Surrogate-model predictions

Task: estimate the surrogate HSE06 result for a substitutional Zr impurity at the Al site next to a substitutional Te impurity at the O site in alpha-Al$_{2}$O$_{3}$ (R$\bar{3}$c, rhombohedral).
Answer: E$_{b}$ ((Te$_{O}$–Zr$_{Al}$) (q = +5) from Te$_{O}$ (q = +4) + Zr$_{Al}$ (q = +1), energy cost of separating the pair) -0.88 eV